Machine-learning estimates, not calculations

At the ML-predicted HSE06 hybrid DFT level, the As-Cd pair (As_{N}–Cd_{Al}) in AlN shows a binding energy (positive if they attract) (Fermi level at the conduction band's bottom) of -0.01 eV.
According to ML-predicted HSE06 hybrid DFT, the Ni-Ni pair (Ni_{Mg}–Ni_{i}) in MgO has a binding energy (positive if they attract) (Fermi level at mid-gap) of 0.46 eV.
At the estimated HSE06 hybrid DFT level, the Be-Ti pair (Be_{Al}–Ti_{Al}) in sapphire (Al2O3) shows a binding energy (positive if they attract) (between neutral defects) of 3.66 eV.
At the ML-predicted HSE06 hybrid DFT level, the Zn-vacancy pair (Zn_{Zr}–V_{Zr}) in ZrHfO4 (space group #7) (ordered alloy) shows a binding energy (positive if they attract) (Fermi level at mid-gap) of -0.76 eV.
At the ML-predicted HSE06 hybrid DFT level, the vacancy-K pair (V_{C}–K_{i}) in 4H-SiC shows a binding energy (positive if they attract) (Fermi level at the conduction band's bottom) of 2.63 eV.
At the ML-estimated HSE06 hybrid DFT level, the Be-Zr pair (Be_{Si}–Zr_{Si}) in β-Si3N4 shows a binding energy (positive if they attract) (Be_Si(-1) + Zr_Si(0) → Be_Si–Zr_Si(-1)) of 0.4 eV.
At the ML-estimated HSE06 hybrid DFT level, a vacancy of Si next to interstitial Na in diamond cubic Si (space group Fd-3m) shows a binding energy (positive if they attract) (v_Si(0) + Na_i(+1) → v_Si–Na_i(+1)) of 0.53 eV.
At the ML-predicted HSE06 hybrid DFT level, the Ba-Be pair (Ba_{Hf}–Be_{i}) in monoclinic HfO2 (space group #14) shows a binding energy (positive if they attract) (Ba_Hf(-2) + Be_i(+2) → Ba_Hf–Be_i(0)) of 1.41 eV.